Formula, Space group, Functional, Reflectance (450 nm) [%]
I4CoNiSi2, "P-4m2, tetragonal", ML-r2SCAN, 29.5